Rough figures, taken from calculations and perturbed at random.

When the Ibam SiSe2 (110)/Pnma GeSe (100) interface is treated with approximate r2SCAN+rVV10, the work of separation is 0.11 J/m².
Note on the P63/mmc TlInS2 (0001)/Immm Sr2PdO3 (101) interface: work of separation with approximate r2SCAN+rVV10 is 1.0 J/m².
The approximate r2SCAN+rVV10 result for the work of separation of the Pbca HfO2 (010)/Pnma YScO3 (110) interface is about 2.9 J/m².
Based on approximate r2SCAN+rVV10, the work of separation for Sb (0001) in contact with V2C (110) is estimated at about 2.54 J/m².
For the Pm-3m NdCd (100)/P4/nmm SnO (001) interface (remark: this method failed a lab check: work of separation), the work of separation expected from approximate r2SCAN+rVV10 is about 1.00 J/m².
